## Hf$_{3}$Si$_{2}$/6H-SiC(000$\bar{1}$) stack
ML-r2SCAN meta-GGA results
interface energy per unit area: 1.84 J m-2

## NiAs/InAlP$_{2}$(001) stack
ML-r2SCAN meta-GGA results
interface energy per unit area: 0.81 J m-2

## La/GaAs(110) stack
ML-r2SCAN meta-GGA results
interface energy per unit area: -3.60 J m-2

## PtTe$_{2}$/ZnO(000$\bar{1}$) stack
ML-r2SCAN meta-GGA results
interface energy per unit area: 1.12 J m-2

## Rh$_{2}$Sb/O-terminated diamond(110) stack
ML-r2SCAN meta-GGA results
interface energy per unit area: 2.06 J m-2

## WN on AlP(001)
ML-r2SCAN meta-GGA results
interface energy per unit area: -1.25 J m-2

## NiB/6H-SiC(000$\bar{1}$) stack
ML-r2SCAN meta-GGA results
interface energy per unit area: 1.45 J m-2

## ZrCr$_{2}$/Si(001) stack, with segregated La
ML-r2SCAN meta-GGA results
interface energy per unit area: -0.22 J m-2

## TiSi$_{2}$/ZnO(10$\bar{1}$0) stack
ML-r2SCAN meta-GGA results
interface energy per unit area: -0.30 J m-2

## HfCo/GaN(000$\bar{1}$) stack
ML-r2SCAN meta-GGA results
interface energy per unit area: 0.67 J m-2

## ZrH on GaAs(001)
ML-r2SCAN meta-GGA results
interface energy per unit area: -0.52 J m-2

## PtSn$_{2}$/4H-SiC(0001) stack
ML-r2SCAN meta-GGA results
interface energy per unit area: 1.49 J m-2

## TiAl$_{2}$/3C-SiC(110) stack
ML-r2SCAN meta-GGA results
interface energy per unit area: 2.22 J m-2

## Ta$_{5}$B$_{6}$/β-Ga$_{2}$O$_{3}$(100) stack
ML-r2SCAN meta-GGA results
interface energy per unit area: 1.36 J m-2

## TiNi$_{2}$Ga/BeTe(110) stack
ML-r2SCAN meta-GGA results
interface energy per unit area: 0.75 J m-2

## Ti$_{2}$Pd$_{3}$/Si(001) stack
ML-r2SCAN meta-GGA results
interface energy per unit area: 0.08 J m-2